Surrogate-model predictions

{"formula": "Sc2O3", "sg": "Ia-3", "case": "As atom at an interstitial site carrying total charge +3, bixbyite", "xc": "ML-r2SCAN", "hopping barrier for long-range diffusion [eV]": 1.98}
{"formula": "ZrO2", "sg": "P42/nmc", "case": "+3 state of interstitial Mo atoms, tetragonal", "xc": "ML-predicted r2SCAN", "migration barrier [eV]": 2.55}
{"formula": "AlN", "sg": "P63mc", "case": "Mn on interstitial sites with charge 0, wurtzite", "xc": "ML-estimated r2SCAN", "activation energy for migration [eV]": 1.22}
{"formula": "Y2O3", "case": "Ge atom at an interstitial site, q = -2, bixbyite", "xc": "ML-HSE06", "energy barrier for diffusion (excluding formation) [eV]": 1.33}
{"formula": "SnO2", "sg": "P42/mnm", "case": "N migration by the interstitial mechanism, rutile, charge +5", "xc": "estimated HSE06", "migration barrier [eV]": 1.04}
{"formula": "TiO2", "sg": "I41/amd", "case": "interstitial Te atom in charge state +2, anatase", "xc": "ML-estimated r2SCAN", "migration barrier [eV]": 1.24}
{"formula": "zinc-blende ZnTe", "case": "-1 state of Al(i)", "xc": "ML-r2SCAN", "long-range migration barrier [eV]": 0.84}
{"formula": "SiC", "case": "Cu on interstitial sites in charge state +2, 4H", "xc": "estimated HSE06", "migration barrier [eV]": 1.8}
{"formula": "fluorite-type CoSi2", "case": "Si-site Mo with an adjacent Si vacancy", "xc": "ML-predicted r2SCAN", "migration barrier [eV]": 2.13}
{"formula": "zinc-blende GaP", "case": "P-site C with an adjacent P vacancy carrying total charge 0", "xc": "ML-estimated HSE06", "activation energy for migration [eV]": 2.71}
{"formula": "CaF2", "case": "-1 state of vacancy-assisted N on F sites (with V_F), fluorite-type", "xc": "estimated r2SCAN", "activation energy for migration [eV]": 1.43}
{"formula": "zinc-blende ZnS", "case": "Be_i^+2", "xc": "ML-r2SCAN", "activation energy for migration [eV]": 0.81}
{"formula": "InGaAs2", "sg": "P-4m2", "case": "Ru interstitial [0], ordered zinc-blende", "xc": "ML-r2SCAN", "activation energy for migration [eV]": 0.6}
{"formula": "Al2O3", "sg": "C2/m", "case": "carbon hopping via vacancies, θ-phase, on Al's site, paired with a vacancy of Al, charge -2", "xc": "estimated r2SCAN", "energy barrier for diffusion (excluding formation) [eV]": 3.23}
{"formula": "WSe2", "sg": "P63/mmc", "case": "migration of interstitial indium, bulk 2H, charge +1", "xc": "estimated r2SCAN", "migration barrier [eV]": 1.48}
{"formula": "C", "case": "interstitial Cr in charge state 0, diamond-cubic", "xc": "ML-estimated r2SCAN", "migration enthalpy [eV]": 2.31}